# Surrogate-model predictions for possibly hypothetical materials

ML-r2SCAN with HSE06 band edges predicts that Ni3B on AlGaN2(000-1) (remark: this method failed a lab check) has a Schottky barrier height for holes of 2.37 eV.
ML-r²SCAN predicts that SnRh4Mg5 in Amm2 has an unscreened Drude plasma energy of 4.06 eV.
ML-r2SCAN with spin–orbit coupling gives K7B7PdO15 in P-3m1 a spin-splitting coefficient α_VB of 0.0000 eV Å.
ML-r²SCAN predicts that Ga5Zn3 in C2/c has an imaginary part of the dielectric constant due to interband transitions at 0.75 eV of 116.